Properties predicted by machine learning for known or invented materials (not first-principles results):

We ran ML-r2SCAN+rVV10 on Li2CdSiSe4 [P4/mcc] and found that its formation energy from the elements is -0.9 eV per atom.